These calculated values have been blurred a little, so none is exact

With approximate DFT-r2SCAN, we obtain for Fe hopping between interstitial positions in ordered ferroelectric ZrHfO₄ (net charge 0, unpaired electrons: 2) a migration barrier (along [1 0 0]) of 1.68 eV.

With approximate DFT-r2SCAN, we obtain for Au migration by the interstitial mechanism in WSe2 (P63/mmc) (bulk 2H, charge +1) (remark: r2SCAN's barrier changed by -0.12 eV from the smaller supercell to the larger, so it may not be converged in the cell's size) a migration barrier (within the (0 0 1) plane) of 0.24 eV.

Calculations on Ni hopping between interstitial positions in garnet Al₅Y₃O₁₂ (doubly positive, unpaired electrons: 2) with approximate DFT-HSE06 yield a migration barrier (in all three dimensions) of 0.56 eV.

Calculations on vacancy-assisted diffusion of substitutional Mg on Zn sites in wurtzite ZnO (doubly negative) with approximate DFT-HSE06 yield a migration barrier (within the (0 0 1) plane) of 1.24 eV.

Calculations on Ca migration by the interstitial mechanism in GaAs (F-43m) (zinc-blende, charge +2) with approximate DFT-HSE06 yield a migration barrier (in all three dimensions) of 1.53 eV.

With approximate DFT-r2SCAN, we obtain for Pt migration by the interstitial mechanism in Al2O3 (R-3c) (corundum, charge +2, unpaired electrons: 2) (remark: If the spin changes on the way, to 0 unpaired electrons, the barrier in r2SCAN could be as low as 1.50 eV; If the spin changes on the way, to 0 unpaired electrons, the barrier in HSE06 could be as low as 1.47 eV) a migration barrier (in all three dimensions) of 2.78 eV.

Calculations on Be migration by the interstitial mechanism in YF3 (Pnma) (orthorhombic, charge +2) with approximate DFT-HSE06 yield a migration barrier (along [0 1 0]) of 0.98 eV.

Calculations on vanadium hopping between interstitial positions in β-Si₃N₄ (doubly positive, unpaired electrons: 3) with approximate DFT-r2SCAN yield a migration barrier (along [0 0 1]) of 0.87 eV.

Calculations on Cu hopping between interstitial positions in bixbyite Sc₂O₃ (singly positive) with approximate DFT-r2SCAN yield a migration barrier (in all three dimensions) of 0.21 eV.

With approximate DFT-r2SCAN, we obtain for Ag migration by the interstitial mechanism in YOF (R-3m) (rhombohedral, charge +1) a migration barrier (in all three dimensions) of 3.15 eV.

Calculations on He hopping between interstitial positions in wurtzite AlN (net charge 0) with approximate DFT-HSE06 yield a migration barrier (along [0 0 1]) of 1.56 eV.

With approximate DFT-r2SCAN, we obtain for vacancy-assisted diffusion of substitutional Sr on Hf sites in monoclinic HfO₂ (net charge -6) (remark: The guest and the vacancy have formal charges of one sign, so they may repel, and be kept together only by the definition) a migration barrier (within the (1 0 0) plane) of 3.27 eV.

Calculations on Cu migration by the interstitial mechanism in CaF2 (Fm-3m) (fluorite-type, charge +2, unpaired electrons: 1) with approximate DFT-r2SCAN yield a migration barrier (in all three dimensions) of 2.71 eV.

Calculations on C migration by the vacancy mechanism in ZrSiO4 (I41/amd) (zircon-type, on O's site, paired with a vacancy of O, charge 0) with approximate DFT-r2SCAN (remark: In r2SCAN a form with the empty site further from the guest, or the host further rearranged, lies up to 0.8 eV below the lowest compact form) yield a migration barrier (along [1 0 0]) of 2.12 eV.

With approximate DFT-r2SCAN, we obtain for S hopping between interstitial positions in 3C-SiC (doubly positive) a migration barrier (in all three dimensions) of 2.04 eV.

Calculations on As hopping between interstitial positions in tetragonal TiSrO₃ (net charge +5) with approximate DFT-r2SCAN yield a migration barrier (in all three dimensions) of 1.76 eV.

Calculations on Sn hopping between interstitial positions in rutile GeO₂ (doubly positive) with approximate DFT-r2SCAN (remark: r2SCAN's barrier changed by -0.31 eV from the smaller supercell to the larger, so it may not be converged in the cell's size; In r2SCAN, at the highest saddle, a mostly filled level lies 0.25 eV above the host's conduction edge, so with that method's gap the defect may not hold this charge there) yield a migration barrier (within the (0 0 1) plane) of 3.35 eV.

With approximate DFT-r2SCAN, we obtain for Br hopping between interstitial positions in zincblende ZnS (singly negative) a migration barrier (in all three dimensions) of 0.63 eV.

Calculations on H hopping between interstitial positions in C54 TiSi₂ with approximate DFT-r2SCAN yield a migration barrier (along [1 1 0]) of 0.18 eV.

Calculations on Si hopping between interstitial positions in rutile TiO₂ (net charge +4) with approximate DFT-r2SCAN yield a migration barrier (along [0 0 1]) of 0.24 eV.

Calculations on N migration by the interstitial mechanism in Si (Fd-3m) (diamond-cubic, charge -1) with approximate DFT-r2SCAN yield a migration barrier (in all three dimensions) of 0.62 eV.

With approximate DFT-r2SCAN, we obtain for Ag hopping between interstitial positions in rutile SnO₂ (singly positive) a migration barrier (along [0 0 1]) of 0.12 eV.

Calculations on F migration by the interstitial mechanism in Cu2O (Pn-3m) (cuprite, charge -1) with approximate DFT-HSE06 (remark: The lowest form's or the saddle's largest moves, in the smaller cell and then in HSE06, add up to over 0.8 Å, so HSE06's value is less sure) yield a migration barrier (in all three dimensions) of 0.1 eV.

With approximate DFT-r2SCAN, we obtain for vacancy-assisted diffusion of substitutional P on N sites in hexagonal BN (singly positive) a migration barrier (within the (0 0 1) plane) of 5.22 eV.

With approximate DFT-r2SCAN, we obtain for vacancy-assisted diffusion of substitutional Re on Ta sites in WC-type TaN a migration barrier (within the (0 0 1) plane) of 4.1 eV.

Calculations on vacancy-assisted diffusion of substitutional Cu on Ru sites in hcp Ru with approximate DFT-r2SCAN yield a migration barrier (in all three dimensions) of 1.8 eV.

With approximate DFT-r2SCAN, we obtain for Au migration by the interstitial mechanism in SiGe (F-43m) (ordered zinc-blende, charge -1) a migration barrier (in all three dimensions) of 0.81 eV.

With approximate DFT-r2SCAN, we obtain for Ar hopping between interstitial positions in zincblende CdTe (net charge 0) a migration barrier (in all three dimensions) of 0.79 eV.

With approximate DFT-r2SCAN, we obtain for vacancy-assisted diffusion of substitutional As on Ge sites in diamond-cubic Ge (doubly negative, unpaired electrons: 1) (remark: At the lowest form or the saddle a carrier is only weakly bound, and spreads over much of the supercell; The program warned of excitonic_instability at the lowest form or on the highest hop, so an electronic state may not be the lowest) a migration barrier (in all three dimensions) of 0.57 eV.

Calculations on vacancy-assisted diffusion of substitutional Mo on Ir sites in fcc Ir with approximate DFT-r2SCAN yield a migration barrier (in all three dimensions) of 2.95 eV.

Calculations on B migration by the vacancy mechanism in C (Fd-3m) (diamond-cubic, on C's site, paired with a vacancy of C, charge -2, unpaired electrons: 1) with approximate DFT-HSE06 yield a migration barrier (in all three dimensions) of 3.69 eV.

Calculations on vacancy-assisted diffusion of substitutional Si on Rh sites in fcc Rh with approximate DFT-r2SCAN yield a migration barrier (in all three dimensions) of 0.65 eV.